Calculated results with some random noise added

approximate HSE06 gives Nb occupying one Hf site in the first coordination shell of Y occupying one Hf site in monoclinic HfO2 [P21/c] a pair binding energy (Nb_Hf(0) + Y_Hf(-1) → Nb_Hf–Y_Hf(-1)) of 0.4 eV. approximate HSE06 gives C on O's site next to La on Zr's site in monoclinic ZrO2 a binding energy (positive if they attract) (Fermi level at mid-gap) of 1.17 eV. approximate HSE06 gives a vacancy on the aluminum site next to an oxygen vacancy in theta-Al2O3 a binding energy (positive if they attract) (between neutral defects) of 6.85 eV. approximate HSE06 gives a nearest-neighbor pair of Sc in place of one Si atom and an Al atom occupying a Si site in 4H-SiC a stabilization energy of the pair in Al_Si(0) + Sc_Si(0) → Al_Si–Sc_Si(0) of 0.24 eV.